Rough figures, taken from calculations and perturbed at random.

Estimated highest saddle-point energy for solute jumps for diffusion of the O_{Si}-V_{Si} complex in 3C-carborundum (F-43m, No. 216, neutral charge state, unpaired electrons: 2) (remark: The search reached its limit of time before it had tried every likely hop, so a lower path is likelier than usual; In r2SCAN the search met a form with two or more host atoms on other elements' sites, 4.7 eV under the path's top; The r2SCAN search in 128 sites also met a path whose top is at only about 6.1 eV; If the spin changes on the way, to 0 unpaired electrons, the barrier in r2SCAN could be as low as 4.90 eV, or lower if opposite spins part; If the spin changes on the way, to 0 unpaired electrons, the barrier in HSE06 could be as low as 5.23 eV, or lower if opposite spins part; In r2SCAN, in the smaller cell, this record's own spin lies at only 5.03 eV at the highest saddle of the path with 0 unpaired electrons) (approximate DFT-HSE06): about 6.84 eV.
The entry for the complex formed by germanium at the silicon position and a vacancy on the silicon sublattice (Ge_{Si}–V_{Si}) in beta-trisilicon tetranitride (remark: Ge_Si–v_Si can rearrange into a lower defect) records the approximate PBE0 charge-state transition level (0/1-) referenced to the VBM as about 1.25 eV.
The short answer is that the approximate r2SCAN (VASP, relaxed, force limit: 0.01) electron injection barrier shift for Sn for Ge in plane 2 (site 5, with 3 Ge and 1 Si as neighbours) at a contact of amorphous Ti0.50(Si,Ge)0.50 on Si0.5Ge0.5, wide sample 9 is 0.0 eV.
In this work, the Schottky barrier Φp for rhombohedral Bi(01-12)/cubic Mg₂Sn(110) (remark: this method failed a lab check: a barrier's change between two metals on one substrate) at the approximate r2SCAN+rVV10 with HSE06 band edges level is about -0.4 eV.
This section concerns interfacial As-site Bi in the AlAs/GaAs(001) heterostructure (0.78 x 10^14 cm^-2), whose dopant energy at the interface relative to that in bulk GaAs in approximate DFT-r2SCAN is 0.0 eV.
For the Σ13(134) boundary of Cu with S segregated to the compact substitutional site, the approximate LDA (VASP, on a learned potential's structure) ΔE_seg per defect is -1.26 eV.
For the 3D migration barrier of Si migration by the interstitial mechanism in GaSb (F-43m, zinc-blende, charge 0), approximate DFT-HSE06 yields 0.39 eV.
Modelling the complex formed by fluorine at the oxygen position and a vacancy on the germanium sublattice (F_{O}–V_{Ge}) in hexagonal germanium oxide (remark: F_O–v_Ge(-3) may not be converged; F_O–v_Ge can rearrange into a lower defect) with approximate DFT-HSE06, one finds that the charge-state transition level (1-/3-) referenced to the VBM is 4.23 eV.
The approximate r2SCAN (Ansatz, unrelaxed, k points: 4) functional places the ΔE_seg (bulk reference) for C_Si at the a-Ti₀.₅₀Si₀.₅₀/Si contact (plane 4, site 2, 4 Si neighbours, sample 26) at -0.22 eV.
For S on O's site next to interstitial H in monoclinic HfO2 (P21/c) (remark: a level of S_O–H_i may be missing), the approximate DFT-r2SCAN metastable charge-state transition level (2+/1+) referenced to the VBM is 0.1 eV.
Here the valence band offset Ev(Si₀.₅₃₁₂₅Ge₀.₄₆₈₇₅) − Ev(Si) for the Si₀.₅₃₁₂₅Ge₀.₄₆₈₇₅/Si interface on Si₀.₇₁₈₇₅Ge₀.₂₈₁₂₅(110) is given by approximate HSE06 with spin–orbit coupling as about 0.4 eV.
